Predictions of a model fitted to DFT for known or invented materials.

Ba6Cl2HN3 [P2] by ML-r2SCAN+rVV10 → predicted band-gap energy 1.33 eV
SnBiAs [C2/m] by ML-r2SCAN+rVV10 → predicted band-gap energy 0.00 eV
GaSb4ScSr3 [P212121] by ML-r2SCAN meta-GGA → predicted band-gap energy 0.67 eV
As2Br3Ge3H9 [P21/c] by ML-r2SCAN+rVV10 → predicted band-gap energy 2.91 eV